Estimates, from a fitted model

ML-estimated indentation hardness [gigapascals]
Fe2S3 (Ia-3): 3.30
KEr2CuSe3.97Li0.03: 2.34
P5Rh12: 7.3
Nd4Ru7O20: 10.1
Ta0.4Mn2.6: 7.8
Co7Ag3O12: 7.6
PrCaTlSe3: 1.68
Na2Gd2Ho2WO10: 6.2
Fe2Si2Tb: 6.8
TiScZr: 2.04
Ti0.69W0.31C: 34.3
Pt5O4: 7.5
Cs3Er2C27: 12.0
Ni5P: 5.2
Al4SiTe3: 2.94
BaNi3B6Pb3W6: 11.1